None of the values below was calculated or measured; each is a machine-learned estimate of what the named method would yield. Some random noise has been added.

[surrogate HSE06] The pair binding energy (neutral charge states, negative if unbound) for the nearest-neighbour configuration of the Sc interstitial and one Ti atom in an interstitial position in silicon is 1.3 eV.
Here the pair binding energy (energy of the isolated neutral defects minus that of the neutral pair) for an interstitial Ti atom next to a single S interstitial in β-Ga2O3 is given by surrogate HSE06 as 2.92 eV.
Based on surrogate HSE06, the total binding energy (neutral cluster relative to all its separate neutral parts, positive if bound) for a vacancy decorated with two P and two Be on adjacent substitutional sites in silicon is estimated at about 6.5 eV.
With exchange and correlation described by surrogate HSE06, the pairwise binding energy for zinc-blende ZnS with the Al_Zn substitutional defect sitting right next to the In-on-Zn substitution (remark: all defects neutral) is 0.6 eV.
With exchange and correlation described by surrogate HSE06, the binding energy (cost of moving the two defects far apart, all species neutral) for one Cr atom in an interstitial position and Ta at an interstitial site on neighbouring sites in SiGe, ordered as zinc blende (the real alloy is random) is 0.4 eV.
Entry for a single Bi atom replacing Si at the plane of contact between Ca and Si(110) (remark: an idealized interface): surrogate r2SCAN bulk-to-interface segregation energy = -1.9 eV.
Checked the surrogate r2SCAN impurity-modified work of separation for the Cu(001)/HfO2(-111) (baddeleyite structure) interface with S at 0.43 monolayer coverage (remark: not checked against measurements) and got 0.16 J/m2.
For a pair of adjacent defects in germanium comprising substitutional W and a substitutional Sb atom, surrogate HSE06 gives the binding energy (separated minus paired, all defects neutral) as 1.52 eV.
